Output of a DFT surrogate for known or invented materials (not simulated directly):

formula, functional, Schottky barrier height for electrons [eV]
Al3Sc(111) coating on rock salt-structured LiF(001), ML-r2SCAN+rVV10 with HSE06 band edges, 5.30
Cu(111) coating on β-YF3-structured YF3(001), ML-r2SCAN+rVV10 with HSE06 band edges, 4.50
CuPd(110) on MgTiO3(0001) (ilmenite structure), ML-r2SCAN+rVV10 with HSE06 band edges, 2.39
RuAl(110) coating on rutile-structured ZnF2(110), ML-r2SCAN+rVV10 with HSE06 band edges, 1.46
RuAl(110) on Si2N2O(010) (sinoite structure), ML-r2SCAN+rVV10 with HSE06 band edges, 4.14
Cu(111) coating on wolframite-structured InTaO4(010), ML-r2SCAN+rVV10 with HSE06 band edges, 1.98
Ir(001) on SrO-ended SrTiO3(001) (cubic perovskite structure), ML-r2SCAN+rVV10 with HSE06 band edges, 1.02
Cd(0001) on Y2SiO5(−111) (X2 oxyorthosilicate structure), ML-r2SCAN+rVV10 with HSE06 band edges, 2.81